Surrogate-model predictions for known or invented materials (not calculations):

Calculations on amorphous Ta22.1Hf5Nb1.2Zr1.2O70.5 with ML-r2SCAN+rVV10 (remark: a learned potential made the glass) yield a Young's modulus of 99 GPa. Calculations on the a-BScO3/4H-SiC heterojunction with ML-r2SCAN with hybrid band edges (remark: a learned potential made the glass; this method failed a lab check) yield an electron barrier of 1.57 eV.